Estimates, from a fitted model

# ML-estimated formation enthalpy [eV/at.]; ML-estimated bulk modulus K [GPa]; ML-estimated volume per atom [Å³ per atom]
Gd5Ir2: -0.60, 62, 26.4
AuFeF6: -1.71, 21.7, 13.68
SbNbH2F10: -2.44, 11.7, 14.02
LuScO3: -3.91, 178, 12.04
YRu2: -0.26, 174, 17.71
Cs4MgCu2Br6Cl4: -1.63, 15.1, 32.0
BiPd3: -0.29, 138, 16.80
YbPd2: -0.84, 133, 17.73